Estimates, from a fitted model

compound | ML-estimated atomic volume [Å³]
Sn2La4Ca6Cl6O13, 17.43
Na3Yb3P4H2O17, 11.67
Ga2P2H12C3S7, 14.81
ScSi4Ru3, 14.16
LiVPbO4 (Pna21), 14.04
Zn2Sr2BaSb3P2, 27.2
Ru3Nb, 14.49
BO2F6, 13.32
Sn2CoTi, 18.04
SiPb3O5, 16.50
BaCu2N2, 15.89
TiFeBi0.92Sm0.08PbO6, 12.89
Ag0.5Au1.5EuSn4 (No. 62), 24.8
TeAs4O2, 21.3
Co2V, 11.61
Al5Cl4La10, 28.8